Rough figures, taken from calculations and perturbed at random

Task: estimate the approximate HSE06 result for the Mg_B–B_N center in h-boron nitride (remark: B_N–Mg_B(+3) may not be converged; B_N(+1) may not be converged).
Answer: Eb for B_N[1+] + Mg_B[1+] + h⁺ → (B_N-Mg_B)[3+] (energy released on pairing) 7.69 eV

Task: estimate the approximate HSE06 result for the Vac_Si–As_Si center in 4H-silicon carbide (remark: As_Si–v_Si can rearrange into a lower defect; v_Si can rearrange into a lower defect).
Answer: Eb for As_Si[1+] + Vac_Si[2-] → (As_Si-Vac_Si)[1-] (energy released on pairing) 1.02 eV

Task: estimate the approximate HSE06 result for Hf on Al's site next to La on Al's site in alpha-Al2O3 [R-3c].
Answer: Eb for Hf_Al[0] + La_Al[0] → (Hf_Al-La_Al)[0] (energy released on pairing) 0.82 eV

Task: estimate the approximate HSE06 result for the Li_i–Ga_Si center in quartz (silica) [P3221] (remark: Ga_Si–Li_i can rearrange into a lower defect).
Answer: Eb for Ga_Si[0] + Li_i[1+] → (Ga_Si-Li_i)[1+] (energy released on pairing) 0.44 eV

Task: estimate the approximate HSE06 result for the F_i–Bi_Ge center in alpha-germanium.
Answer: Eb for neutral defects (energy released on pairing) 0.74 eV

Task: estimate the approximate HSE06 result for the C_i–Ge_C center in cubic diamond (carbon).
Answer: Eb for Ge_C[0] + C_i[0] → (Ge_C-C_i)[0] (energy released on pairing) 1.42 eV

Task: estimate the approximate HSE06 result for the Si_Y–Ca_Y center in cubic yttrium oxide [Ia-3].
Answer: Eb for Ca_Y[1-] + Si_Y[1-] → (Ca_Y-Si_Y)[2-] (energy released on pairing) -0.16 eV

Q: What does approximate HSE06 give for the Y_Al–Ga_Al center in 2H-aluminum nitride?
A: The Eb for Ga_Al[0] + Y_Al[0] → (Ga_Al-Y_Al)[0] (energy released on pairing) is 0.01 eV.

Q: What does approximate HSE06 give for the Cl_Se–Cl_Se center in 2H-tungsten diselenide (remark: Cl_Se–Cl_Se(+2) has its parts in two layers)?
A: The Eb for Cl_Se[1+] + Cl_Se[1+] → (Cl_Se-Cl_Se)[2+] (energy released on pairing) is -0.53 eV.

Q: What does approximate HSE06 give for the Ga_Si–Au_Si center in c-silicon?
A: The Eb for Au_Si[1+] + Ga_Si[1-] + h⁺ → (Au_Si-Ga_Si)[1+] (energy released on pairing) is 0.84 eV.

Q: What does approximate HSE06 give for Mg on Ti's site next to Mg on Ti's site in tetragonal SrTiO3 [I4/mcm] (remark: sensitive to the host's soft mode; the perfect host can distort, which the reference lacks; the host may rearrange around Mg_Ti–Mg_Ti(0); the host may rearrange around Mg_Ti(0))?
A: The Eb for Mg_Ti[0] + Mg_Ti[0] → (Mg_Ti-Mg_Ti)[0] (energy released on pairing) is -0.29 eV.

Task: estimate the approximate HSE06 result for the Vac_B–Si_As center in cubic boron arsenide [F-43m].
Answer: Eb for Si_As[1-] + Vac_B[0] + h⁺ → (Si_As-Vac_B)[0] (energy released on pairing) 1.15 eV

Q: What does approximate HSE06 give for the H_i–Ga_Sn center in α-tin monoxide?
A: The Eb for EF at the CBM (energy released on pairing) is 1.87 eV.

Q: What does approximate HSE06 give for the Vac_N–Si_N center in beta-silicon nitride?
A: The Eb for Si_N[1-] + Vac_N[1-] → (Si_N-Vac_N)[2-] (energy released on pairing) is 0.78 eV.

Task: estimate the approximate HSE06 result for F on O's site next to a vacancy of La in rhombohedral LaAlO3 [R-3c].
Answer: Eb for F_O[1+] + Vac_La[1+] → (F_O-Vac_La)[2+] (energy released on pairing) 0.57 eV

Task: estimate the approximate HSE06 result for O on N's site next to a vacancy of N in Si2N2O [Cmc21] (remark: v_N(0) can rearrange into a lower defect; v_N can rearrange into a lower defect).
Answer: Eb for neutral defects (energy released on pairing) 2.7 eV